| Compound | Symmetry | System | Method | Remark | Result |
|---|---|---|---|---|---|
| amorphous Ge31P11Se58 | - | - | ML-r²SCAN+rVV10 | a learned potential made the glass | formation energy E_f -0.13 eV/atom |
| monoclinic double perovskite Sr2InNbO6 | - | holmium at the strontium position | ML-r²SCAN with HSE06 band edges | further charges may be stable; 4f levels left out | (+/0) donor level above the valence band 4.38 eV |
| a-Sr0.78Al0.22O1.11 | - | - | ML-r²SCAN with HSE06's shift | a learned potential made the glass; this method failed a lab check | estimated Tauc gap 4.17 eV |
| Y2(SiN2)3 | C2/m | interstitial N | ML-r²SCAN with HSE06 band edges | further charges may be stable | (0/-) acceptor level above the valence band 1.84 eV |